Neural-network predictions for real and hypothetical materials (not first-principles results).

Crystal; Functional; Wad (unrelaxed) [J/m2]
1L-InSe in contact with RhTe₂; ML-r²SCAN+rVV10; 0.29